Estimated by a model fitted to DFT

Th(100) (Fm-3m)/SrRuO<sub>3</sub>(010) (Pnma) was studied in surrogate r²SCAN+rVV10, where its work of separation equals 5.58 J/m2. Within surrogate r²SCAN+rVV10, V<sub>5</sub>Si<sub>3</sub>(100) (I4/mcm)/InSb(100) (F-43m) (remark: this method failed a lab check: work of separation) is found to have a work of separation of 2.68 J/m2. Within surrogate r²SCAN+rVV10, In(110) (I4/mmm)/Si<sub>2</sub>CN<sub>4</sub>(100) (Aea2) (remark: this method failed a lab check: work of separation) is found to have a work of separation of 0.95 J/m2. Mo<sub>3</sub>B<sub>2</sub>(201) (P4/mbm)/Bi<sub>2</sub>O<sub>2</sub>Te(103) (I4/mmm) was studied in surrogate r²SCAN+rVV10 (remark: this method failed a lab check: work of separation), where its work of separation equals 1.96 J/m2.